Approximate values from a learned model for possibly hypothetical materials.

Within ML-r²SCAN, intermetallic PtCd3 in Pm-3m, No. 221 is found to have a Drude plasma frequency of 7.62 eV.